Estimates, from a fitted model

For each compound: ML-estimated formation enthalpy [eV/atom]; ML-estimated bulk modulus [GPa]; ML-estimated atomic volume Ω [Å³/atom]; ML-estimated fusion temperature [kelvins]
Mo3As4: -0.31 135 17.28 1700
Hf0.5Ti0.5N (Fm-3m): -1.86 272 10.71 3200
KPCl6: -1.13 11.0 26.9 420
Mn3SO6: -1.94 92 12.40 1400
KH2ClO: -1.50 17.8 16.40 570
NaNiO: -1.17 61 13.77 1200
Ca(LiO)2 (P-3m1): -2.55 87 10.66 1800
Sr3CaTa2O9: -3.35 126 13.98 2500
Ca2Fe3S7O26: -1.86 54 12.49 940
K0.43Na0.57Cl: -2.20 21.7 25.9 950
K3Sn20: -0.15 35.8 30.5 560
SF2 (P2_1/c): -1.44 10.3 16.80 250
Mn3PbF8: -2.78 76 13.72 1200
SrB13: -0.26 190 8.40 2400
Tl10Hg3Br12I4: -0.72 16.7 33.8 580
As5Er3Li2Zn2: -1.05 64 20.4 1600
Ga3Hg: -0.01 54 20.4 370
CaPr2O4 (Pna2_1): -3.57 111 15.24 2200
Sr(KO)2: -2.02 46.6 19.94 1400
CsYF4: -3.98 42.5 18.49 1200
ScBr3: -1.99 15.5 30.5 1000
Zr2Co2Pt7: -0.69 228 15.23 1800
RbBI4: -0.68 8.7 41.0 530
SmCaAsO: -2.53 80 20.9 2100